Surrogate-model predictions

{"compound": "ZrO2", "space_group": "P21/c", "system": "vacancy-mediated Fe_Zr (V_Zr partner) in charge state -5, monoclinic", "method": "ML-estimated r2SCAN", "migration enthalpy [eV]": 2.25}
{"compound": "anatase TiO2", "space_group": "I41/amd", "system": "single Re atom replacing Ti and the C_O substitutional defect on neighbouring sites", "method": "estimated HSE06", "binding energy (positive if they attract) (C_O(-2) + Re_Ti(+1) → C_O–Re_Ti(-1)) [eV]": 0.8}
{"compound": "β-Ga2O3", "system": "nearest-neighbor pair of an extra, interstitial chromium atom and gallium in place of one oxygen atom", "method": "ML-HSE06", "neutral binding energy [eV]": 1.94}
{"compound": "h-BN", "system": "missing nitrogen atom next to interstitial fluorine", "method": "surrogate HSE06", "binding energy at E_F = the conduction band's bottom [eV]": 0.74}
{"compound": "bcc Nb", "system": "Bi on the Nb site paired with a Nb vacancy", "method": "surrogate r2SCAN", "activation energy for migration [eV]": 1.15}
{"compound": "α-Al2O3", "system": "substitutional Mo on the Al sublattice paired with substitutional P on the O sublattice", "method": "ML-estimated HSE06", "association energy for Mo_Al(-2) + P_O(-1) → Mo_Al–P_O(-3) [eV]": 0.13}
{"compound": "AlAs", "system": "Ag_Al–V_Al pair in charge state -5, zinc-blende", "method": "ML-HSE06", "kinetic barrier to long-range diffusion [eV]": 1.88}
{"compound": "c-BAs", "system": "beryllium at a boron site next to copper at a boron site", "method": "ML-predicted HSE06", "remark": "shallow levels aren't counted", "transition level above valence band (-1/-2) [eV]": 0.88}
{"compound": "monoclinic HfO2", "system": "La on the Hf site paired with a missing Hf atom", "method": "ML-predicted HSE06", "remark": "shallow levels aren't counted", "ε(-1/-3) measured down from the conduction band edge [eV]": 3.55}
{"compound": "α-BeO", "system": "B on the Be sublattice in the first coordination shell of W on the Be sublattice", "method": "ML-HSE06", "remark": "shallow levels aren't counted", "E(-1/-2) − E_VBM [eV]": 8.07}
{"compound": "zircon-type ZrSiO4", "system": "1NN complex of Cl at an interstitial site with Y substituting for Zr", "method": "estimated HSE06", "binding energy associated with Y_Zr(-1) + Cl_i(0) → Y_Zr–Cl_i(-1) [eV]": 0.42}
{"compound": "wurtzite AlN", "space_group": "P63mc", "system": "Ge in place of one Al atom paired with an extra, interstitial Li atom", "method": "ML-HSE06", "binding energy (attraction positive) for Ge_Al(-1) + Li_i(+1) + e⁻ → Ge_Al–Li_i(-1) [eV]": 1.36}
{"compound": "silicon-I", "system": "pair made of a Na interstitial and a vanadium interstitial", "method": "ML-DFT-HSE06", "remark": "shallow levels aren't counted", "(+/0) level relative to the valence band maximum [eV]": 0.92}
{"compound": "ZnSe", "system": "C(i) in the -2 charge state, zinc-blende", "method": "surrogate r2SCAN", "kinetic barrier to long-range diffusion [eV]": 1}
{"compound": "tetragonal GeO2", "system": "Sn_Ge-V_O complex", "method": "surrogate HSE06", "remark": "shallow levels aren't counted", "+2/0 level relative to the VBM [eV]": 2.17}
{"compound": "wurtzite GaN", "system": "interstitial N atom with substitutional C on the N site as its nearest neighbour", "method": "ML-estimated HSE06", "remark": "shallow levels aren't counted", "transition level for +4/+3 relative to the VBM [eV]": 0.33}
{"compound": "zinc-blende InP", "system": "Be-on-In substitution and Ga at a site normally held by In side by side", "method": "ML-HSE06", "binding energy in the neutral charge state [eV]": -0.06}
{"compound": "Al", "space_group": "Fm-3m", "system": "vacancy-assisted Sb on Al sites (with V_Al), fcc", "method": "ML-estimated r2SCAN", "migration enthalpy [eV]": 0.9}
{"compound": "HfZrO4", "space_group": "Pc", "system": "substitutional Lu on the Zr site and In occupying one Hf site on neighbouring sites, an ordered alloy", "method": "ML-predicted HSE06", "binding energy (attraction positive) for In_Hf(0) + Lu_Zr(0) → In_Hf–Lu_Zr(0) [eV]": 0.81}
{"compound": "C", "space_group": "Fd-3m", "system": "Ni_C substitutional defect next to the H_i defect", "method": "ML-HSE06", "energy lowering upon pairing, Ni_C(0) + H_i(0) → Ni_C–H_i(0) [eV]": 2.23}
{"compound": "2H-WSe2", "system": "Ti occupying one W site immediately neighbouring substitutional Ag on the W site", "method": "ML-estimated HSE06", "neutral binding energy [eV]": 0.65}
{"compound": "β-Si3N4", "system": "single K interstitial adjacent to a single Ti atom replacing Si", "method": "estimated HSE06", "pair binding energy (Ti_Si(0) + K_i(+1) → Ti_Si–K_i(+1)) [eV]": 0.3}
{"compound": "crystalline InGaZnO4, with Ga and Zn ordered in rows", "system": "Be substituting for Zn immediately neighbouring a single In vacancy", "method": "estimated HSE06", "binding energy for E_F pinned at mid-gap [eV]": 0.21}
{"compound": "4H-silicon carbide", "system": "complex of a vanadium substitutional on C and the Cu interstitial", "method": "estimated HSE06 hybrid DFT", "binding energy (positive if they attract) (vanadium_C(0) + Cu_i(+1) → vanadium_C–Cu_i(+1)) [eV]": 0.78}